Surrogate-model predictions

crystal	symmetry	case	theory	result
baddeleyite-type hafnium(IV) oxide	-	substitutional arsenic on the oxygen site paired with substitutional aluminum on the hafnium site	ML-DFT-HSE06	binding energy (positive if they attract) (Al_Hf(-1) + As_O(+7) → Al_Hf–As_O(+6)) 3.83 eV
hexagonal gallium mononitride	-	interstitial lithium atom paired with substitutional carbon on the gallium site	surrogate DFT-HSE06	binding energy (positive if they attract) (C_Ga(+1) + Li_i(+1) + 2 e⁻ → C_Ga–Li_i(0)) 0.95 eV
bixbyite In2O3	Ia-3	Ta on In's site next to interstitial H	ML-predicted DFT-HSE06	binding energy (positive if they attract) (Fermi level at the host's own trapped hole's level) -0.59 eV
3C-carborundum	-	substitutional phosphorus on the silicon site paired with substitutional bismuth on the silicon site	ML-estimated DFT-HSE06	binding energy (positive if they attract) (Fermi level at mid-gap) -0.42 eV
diamond cubic Si	Fd-3m	Co on Si's site next to interstitial N	surrogate DFT-HSE06	binding energy (positive if they attract) (Co_Si(-1) + N_i(0) → Co_Si–N_i(-1)) 1.17 eV